Estimated by a model fitted to DFT

| Compound | Theory | Remark | Interfacial work of separation [J m-2] |
|---|---|---|---|
| P63/mcm Y5Ge3(10-10) on Fd-3m LaMg2(110) | ML-predicted r2SCAN+rVV10 | - | 2.35 |
| Pt(111) bonded to Na2O(111) (antifluorite structure) | ML-predicted r2SCAN+rVV10 | this method failed a lab check: a work of adhesion's change between two substrates | 0.83 |
| I4/mcm CoSn2(101)/I-4 ZnGa2S4(100) stack | ML-predicted r2SCAN+rVV10 | this method failed a lab check: work of separation | 0.71 |
| Fddd TiSi2(001)/Pm-3m TiIr3(111) stack | ML-predicted r2SCAN+rVV10 | - | 5.3 |
| Pnma PtGe(101)/I4/mcm Ta2Si(112) stack | ML-predicted r2SCAN+rVV10 | - | 3.52 |
| P6/mmm NbAu2(11-20)/P63/mcm Hf5Ge3(0001) stack | ML-predicted r2SCAN+rVV10 | - | 3.51 |
| Im-3m Li(110)/Im-3m Ir3Ge7(110) stack | ML-predicted r2SCAN+rVV10 | - | 2.23 |
| Cmcm CrB(010)/C2/m As2Te3(100) stack | ML-predicted r2SCAN+rVV10 | this method failed a lab check: work of separation | 3.12 |